{"compound": "Si16OC14N", "space_group": "Pmm2, orthorhombic", "system": "(100)-oriented surface", "method": "ML-r²SCAN", "γ_surf [J/m²]": 2.68}